Surrogate-model predictions

When an extra, interstitial Al atom beside Fe at an Al site in α-Al2O3 is calculated with ML-HSE06 (remark: shallow levels aren't counted), the ε(+2/+1) above the valence band maximum is 5.72 eV.
We ran ML-predicted HSE06 on the As_N-Ta_Si pair in β-Si3N4 (remark: shallow levels aren't counted) and found that its transition level above valence band (+1/0) is 3.57 eV.
We ran ML-predicted HSE06 on the Co interstitial as a nearest neighbour of one C atom in place of a host O atom in wurtzite BeO (P63mc) (remark: shallow levels aren't counted) and found that its location of ε(0/-1) above the valence band edge is 5.55 eV.
We ran ML-HSE06 on calcium at an indium site paired with a Te_O substitution in bixbyite In2O3 (remark: shallow levels aren't counted) and found that its ε(+3/+1) referenced to the valence band edge is 1.28 eV.
When substitutional W on the Hf site next to the Li-on-Hf substitution in polar orthorhombic HfO2 is calculated with estimated HSE06 (remark: shallow levels aren't counted), the transition level above valence band (-6/-7) is 5.68 eV.
We ran estimated HSE06 on Ta in place of one W atom paired with a Ti_W substitution in bulk 2H-WS2 (remark: shallow levels aren't counted) and found that its transition level for -2/-3 relative to the VBM is 1.24 eV.
We ran ML-HSE06 on the first-neighbour pair formed by N at an interstitial site and one C atom in an interstitial position in wurtzite GaN (remark: shallow levels aren't counted) and found that its thermodynamic +3/+2 level above the valence band is 0.11 eV.
When As at a site normally held by O adjacent to Zn at a site normally held by Ga in β-Ga2O3 (C2/m) is calculated with estimated HSE06 (remark: shallow levels aren't counted), the +4/+2 level, VBM-referenced is 1.57 eV.